Formula  Symmetry  Case  Functional  Remark  Result
monoclinic H₂I₄Pt  C2  -  ML-HSE06  -  predicted band gap 1.92 eV
tetragonal Pd₈Ru  I4/mmm  -  ML-r2SCAN  -  Drude plasma frequency 5.35 eV
molybdenum mononitride/6H-SiC(0001) stack  -  -  ML-r2SCAN with HSE06 band edges  this method failed a lab check  n-type Schottky barrier height 1.12 eV
monoclinic AsCdO₄Rb  P2₁  -  ML-HSE06  -  high-frequency dielectric constant 2.70
tetragonal ordered Mg₀.₇₅Cd₀.₂₅Te  P-4m2  Li-for-Mg substitution, in the growth environment that most promotes this defect  ML-r2SCAN+rVV10 with HSE06 band edges  further charges may be stable  formation energy ΔEf with the Fermi level at the center of the bandgap 0.18 eV
P-3m1 SrMg2Bi2(0001) on Fm-3m SrF2(111)  -  -  ML-r2SCAN+rVV10 with HSE06 band edges  -  valence band offset ΔEv (positive if lower in the substrate) 6.95 eV
glassy (SiO₂)₀.₈₀₂(Y₂O₃)₀.₁₉₈  -  -  ML-r2SCAN  a learned potential made the glass  formation energy per atom -3.20 eV/atom
ZnTe  P6422  interstitial Te, in the growth that favours it most  ML-r2SCAN+rVV10 with HSE06 band edges  further charges may be stable  formation energy ΔEf with the Fermi level at the center of the bandgap 2.17 eV
glassy Al₀.₆₈La₀.₃₂O₀.₁₉₁N₀.₈₇₂  -  -  ML-r2SCAN  a learned potential made the glass  εs 17.1
amorphous Ge25Te50Se25  -  -  an ML model of a learned potential  -  density ρ 4.89 g cm⁻³
β-(In₀.₁₂₅Ga₀.₈₇₅)₂O₃/β-(Al₀.₃₇₅Ga₀.₆₂₅)₂O₃ heterostructure (substrate: β-Al₀.₅In₀.₂₅Ga₁.₂₅O₃(−201))  -  -  an ML model of a dielectric-dependent hybrid+SOC  this method failed a lab check  conduction band offset ΔEc (positive if lower in the first layer) 0.57 eV
monoclinic Co₅Ge₃Na₄O₁₆  P2  -  ML-r2SCAN+U  -  bulk elastic modulus 116 GPa